Source of all values: a machine-learned model estimating the named method's output, not calculations or measurements. Some random noise has been added.

If surrogate r²SCAN is used for one Cl atom in an interstitial position at the Si(111) face beneath a layer of Hf3Si2 (remark: an idealized interface), the resulting segregation energy per atom (most stable interface position minus a position inside the semiconductor) is -2.35 eV.
Method: surrogate r²SCAN; property: segregation energy per atom (most stable interface position minus a position inside the semiconductor); structure: the a-HfO2/Si(001) heterointerface hosting interstitial Ta (remark: an idealized interface; a learned potential made the glass); value: 0.4 eV.
For Sb substituting for Ge at the interface between HfN and Ge(110) (remark: an idealized interface), we find the surrogate r²SCAN segregation energy to be -1.38 eV.
Going by surrogate r²SCAN, the interfacial segregation energy (energy at the preferred interface site, taking the semiconductor interior as zero) for Sb occupying one Si site at the junction of VIr (relaxed from COD 2310206) and Si(001) (remark: an idealized interface) should be -0.69 eV.
The segregation energy (dopant energy at the best interface site minus that inside the semiconductor) for an interface between V3Ge and SiGe(110) containing the S_Si substitutional defect (remark: an idealized interface), according to surrogate r²SCAN, is about -2.5 eV.
Surrogate r²SCAN segregation energy (dopant energy at the best interface site minus that inside the semiconductor) for substitutional N where C49-TiSi2 meets SiGe(001) (remark: an idealized interface): about -3.62 eV.
The value we adopt for the surrogate r²SCAN dopant segregation energy of an interstitial S atom at an interface site in the Ca5Ge3/Si(001) stack (remark: an idealized interface) is -5.0 eV.
The segregation energy per dopant atom that surrogate r²SCAN assigns to interstitial S in the interfacial region of Ca5Ge3/SiGe(110) (remark: an idealized interface) is about -3.6 eV.
